Values estimated by a neural network

With ML-DFT (r2SCAN), we obtain for Os₃Ni₃V (P6₃/m) a ρλ product along the least favorable axis of 19 ×10⁻¹⁶ Ω m². Calculations on Al₅CuRh₂W₂Au₂ (P4/mmm) with ML-DFT (r2SCAN) yield an interband contribution to ε_2 at 5 eV of 9.